# Values estimated by a neural network for materials that may not exist

crystal  symmetry  functional  result
NiB24PdC  P4/mmm  ML-DFT-r2SCAN  ħω_p 2.22 eV
K2YZnAg2F12  R-3m  ML-DFT-r2SCAN  ħω_p 0.83 eV
Ca6ScGa8As3  R3  ML-DFT-r2SCAN  ħω_p 2.21 eV
PdZn4Au3  Pmma  ML-DFT-r2SCAN  ħω_p 7.71 eV
YScRh2  Amm2  ML-DFT-r2SCAN  ħω_p 3.08 eV
CaY5Ag6  Cmmm  ML-DFT-r2SCAN  ħω_p 4.44 eV
Y3RhAu2Zn3  P-62m  ML-DFT-r2SCAN  ħω_p 3.89 eV
SrNi5P3  Cmcm  ML-PBEsol, from the Fermi surface  average plasma frequency 2.48 eV